Au10 Ni3 Pd9 Rh2 (space group Immm, no. 71) by ML-r²SCAN -> resistivity scaling figure of merit ρλ for the best axis 11.2 ×10⁻¹⁶ Ω m²
In1 Nb2 (space group Fmmm, no. 69) by ML-r²SCAN -> resistivity scaling figure of merit ρλ for the best axis 10.5 ×10⁻¹⁶ Ω m²
Ga2 Ir1 Pt1 Sr1 (space group P4/nmm, no. 129) by ML-r²SCAN -> resistivity scaling figure of merit ρλ for the best axis 13.4 ×10⁻¹⁶ Ω m²
Sc2La3Cu4 (space group P-3m1) by ML-r²SCAN -> resistivity scaling figure of merit ρλ for the best axis 16.6 ×10⁻¹⁶ Ω m²
B7 Mo2 Y5 (space group Cmmm, no. 65) by ML-r²SCAN -> resistivity scaling figure of merit ρλ for the best axis 18.9 ×10⁻¹⁶ Ω m²
Pd2Pt4Au (space group C2/m) by ML-r²SCAN -> resistivity scaling figure of merit ρλ for the best axis 7.3 ×10⁻¹⁶ Ω m²
Bi1 Cd1 Ti6 (space group Amm2, no. 38) by ML-r²SCAN -> resistivity scaling figure of merit ρλ for the best axis 26.2 ×10⁻¹⁶ Ω m²
TaV2Sb (space group P42/mmc) by ML-r²SCAN -> resistivity scaling figure of merit ρλ for the best axis 32.5 ×10⁻¹⁶ Ω m²
YZrCu6Pd8 (space group P4/mmm) by ML-r²SCAN -> resistivity scaling figure of merit ρλ for the best axis 16.2 ×10⁻¹⁶ Ω m²
B4 Y1 Zn1 (space group Pbam, no. 55) by ML-r²SCAN -> resistivity scaling figure of merit ρλ for the best axis 13.9 ×10⁻¹⁶ Ω m²
Co4 Fe3 Ga2 Gd1 Mn1 (space group Imma, no. 74) by ML-r²SCAN -> resistivity scaling figure of merit ρλ for the best axis 15.7 ×10⁻¹⁶ Ω m²
Co18 Ga5 Sc3 Ta4 Zn1 (space group P-1, no. 2) by ML-r²SCAN -> resistivity scaling figure of merit ρλ for the best axis 22.9 ×10⁻¹⁶ Ω m²